Rough figures, taken from calculations and perturbed at random

Within approximate HSE06, a vacancy on the F site beside a vacancy on the Ca site in CaF2 [Fm-3m] (remark: the host may rearrange around v_Ca–v_F(+1)) is found to have an energy of the +1/0 transition above the valence band top of 2.11 eV. Ti occupying one Si site directly beside the B-on-Si substitution in β-Si3N4 was studied in approximate HSE06, where its complex binding energy for total charge -2 equals -0.15 eV. Within approximate HSE06, a nearest-neighbor pair of Ca replacing an Y atom and an Al_Y substitution in cubic Y2O3 [Ia-3] (remark: the host may rearrange around Al_Y–Ca_Y(+1)) is found to have a binding energy (positive if they attract) (Al_Y(+2) + Ca_Y(-1) → Al_Y–Ca_Y(+1)) of 1.44 eV. The +1 state of Co atom at an interstitial site in Ga2O3 (β-phase, unpaired electrons: 2) was studied in approximate HSE06, where its activation energy for migration (along [0 1 0]) equals 0.52 eV. Within approximate HSE06, a complex of the C vacancy and interstitial H in 3C-SiC is found to have a location of ε(+1/0) above the valence band edge of 2.33 eV. The Ca_Hf substitutional defect and substitutional F on the O site side by side in monoclinic HfO2 was studied in approximate HSE06 (remark: at or just beyond a band edge in HSE06), where its E_C − ε(-1/-2) equals -0.5 eV. The first-neighbour pair formed by the C-on-Si substitution and Ge at a site normally held by Si in alpha-quartz SiO2 was studied in approximate HSE06, where its association energy for C_Si(0) + Ge_Si(0) → C_Si–Ge_Si(0) equals 0.32 eV. Within approximate r2SCAN, interstitial palladium diffusion in TiO2 [I41/amd] (anatase, charge +2) is found to have a migration barrier (in all three dimensions) of 1.37 eV. The first-neighbour pair formed by F occupying one O site and substitutional Ca on the Al site in α-Al2O3 [R-3c] was studied in approximate HSE06, where its binding energy (positive if they attract) (Ca_Al(-1) + F_O(-1) → Ca_Al–F_O(-2)) equals 0.68 eV. Si substituting for Ga and a single N atom replacing P side by side in zinc-blende GaP was studied in approximate HSE06, where its defect-pair binding energy for N_P(0) + Si_Ga(+1) + 2 e⁻ → N_P–Si_Ga(-1) equals 1 eV. Mn migration by the interstitial mechanism in In2O3 [Ia-3] (bixbyite, charge +2, unpaired electrons: 5) was studied in approximate r2SCAN, where its hopping barrier for long-range diffusion (in all three dimensions) equals 1.01 eV. O on N's site next to Zr on Al's site in wurtzite AlN was studied in approximate HSE06, where its complex binding energy, O_N(-1) + Zr_Al(-1) → O_N–Zr_Al(-2) equals 1.51 eV.